Values estimated by a neural network for real and hypothetical materials (not simulated directly):

NaSr9AlSi9O29 (space group P-1) was studied in ML-r2SCAN, where its high-frequency relative permittivity equals 2.73.

Within ML-r2SCAN, BaGe4O9 (barium tetragermanate) (space group P321) is found to have a high-frequency relative permittivity of 3.26.

Within ML-r2SCAN, Tl9NbAs8I6 (space group Pna2_1) is found to have an ε_elec from r2SCAN of 8.7.

Within ML-r2SCAN, KNaCrO4 (space group P-3m1) is found to have an ε_elec from r2SCAN of 2.73.

MnHAsO3 (space group P-31m) was studied in ML-r2SCAN, where its ε_elec from r2SCAN equals 3.37.

Within ML-r2SCAN, BaAc2O4 (space group Pnma) is found to have a high-frequency relative permittivity of 4.09.

CuZnTiO4 (space group Imma) was studied in ML-r²SCAN and HSE06, where its high-frequency relative permittivity equals 4.75.

Sr4Np3Cr3Hg2O18 (space group P-1) was studied in ML-HSE06, where its high-frequency relative permittivity equals 4.87.

Within ML-r²SCAN and r²SCAN+rVV10, SrSb2O4 (space group C2/m) is found to have a high-frequency relative permittivity of 4.06.

Within ML-HSE06, Ba4Mg2La3C9O15N9 (space group R3) is found to have a high-frequency relative permittivity of 3.37.

KZn7In7F36 (space group P-1) was studied in ML-HSE06, where its high-frequency relative permittivity equals 2.20.

MgH2P2O7 (space group C2/c) was studied in ML-r²SCAN+U and HSE06, where its high-frequency relative permittivity equals 2.40.

Within ML-HSE06, LuYAl2O6 (space group Ibca) is found to have a high-frequency relative permittivity of 3.42.

K2Rb4Au3Br7Cl2 (space group C2/m) was studied in ML-HSE06, where its high-frequency relative permittivity equals 2.74.

Ta2Ir2SnGe (space group C222_1) was studied in ML-r2SCAN, where its high-frequency relative permittivity equals 17.1.

Within ML-HSE06, Cs2RbFeBr5F (space group Cm) is found to have a high-frequency relative permittivity of 2.91.

Within ML-HSE06, KLi3B4O8 (space group R-3) is found to have a high-frequency relative permittivity of 2.41.

Te4SrSe4 (space group I-42m) was studied in ML-r2SCAN, where its high-frequency relative permittivity equals 13.8.

Al2VPO8 (space group P21/m) was studied in ML-r2SCAN, where its high-frequency relative permittivity equals 3.33.

Sr3Pb2(BO3)3Br (space group C222_1) was studied in ML-HSE06, where its high-frequency relative permittivity equals 3.43.

Within ML-HSE06, Ba4Ti3O10 (space group I4/mmm) is found to have a high-frequency relative permittivity of 4.92.

Within ML-HSE06, InTiTaO6 (space group P4_2nm) is found to have a high-frequency relative permittivity of 4.90.

Within ML-r2SCAN, KAgCO3 (potassium silver carbonate) (space group Ibca) is found to have an ε_elec from r2SCAN of 3.00.

FeAlF6 (space group R-3) was studied in ML-HSE06, where its high-frequency relative permittivity equals 2.22.